Estimates from a network trained on simulations for known or invented materials (not first-principles results).

formula  space group  theory  electron effective mass [mₑ]
Na3BaCa2Sb3 (sodium barium calcium antimonide)  #38  ML-r2SCAN+rVV10  0.4
C3H18N9O8Ta  #165  ML-r2SCAN+rVV10  10
ZnTiO3 (zinc titanium oxide)  #148  ML-HSE06 with spin-orbit coupling where it matters, over all directions  3
Zn4Al4Rb3CsF24  #4  ML-r²SCAN  0.6
Ba3La2O5Te  C2221  ML-r²SCAN  0.8
CdSiO3  #88  ML-r²SCAN  0.4
SrRbCsGeCl6  #9  ML-r2SCAN+rVV10  1.2
La2B6O10(OH)4·H2O  #15  ML-r2SCAN+rVV10  21
CdV2O6 (cadmium vanadium oxide)  #12  ML-r2SCAN+rVV10  4
Ba3Sc2IrO9 (barium scandium iridium oxide)  #164  ML-r²SCAN  1.9
Zr2Sc3Bi3F26 (zirconium scandium bismuth fluoride)  #160  ML-r²SCAN  7
C22H28Sr4O6  #2  ML-r2SCAN+rVV10  5
Na5Li4BiBr12 (sodium lithium bismuth bromide)  #8  ML-r²SCAN  1.5
SrCa2Sn3N6  P1  ML-HSE06 with spin-orbit coupling where it matters, over all directions  0.3
Na3CaZn2F9  P-3m1  ML-r²SCAN  0.5
CsNaSb2F8  #46  ML-r²SCAN  1.5
RuP4 (ruthenium phosphide)  #15  ML-r²SCAN  0.6
RhNbKO2F6  #195  ML-r²SCAN  31
WV6Sr3Cl2O20  #63  ML-r²SCAN  4
Ca6As2PN  P21/c  ML-r2SCAN+rVV10  0.4
Ag2BaSiSeS3  #1  ML-r2SCAN+rVV10  0.3
SrLaCrO4 (strontium lanthanum chromium oxide)  #107  ML-r2SCAN+U  0.7
CaBa2B6O12  #148  ML-r2SCAN+rVV10  0.6
Ba2PrScS5  Cmc21  ML-r2SCAN+rVV10, without spin-orbit coupling  0.6